Estimates for ideal, clean interfaces

| formula | theory | remark | ideal work of separation [J/m²] |
|---|---|---|---|
| RbI(100) deposited on SnF4(001) | estimated r2SCAN+rVV10 | - | 0.1 |
| TaAs2(20-1) deposited on CdO(100) | estimated r2SCAN+rVV10 | this method failed a lab check: work of separation | 1 |